Machine-learning estimates, not calculations

* Pt3Si (10-1)/YSi (001): ML-predicted r2SCAN+rVV10 work of separation 3.32 J/m²
* Ta2C (10-10)/LaTe (100): ML-predicted r2SCAN+rVV10 work of separation 2.13 J/m²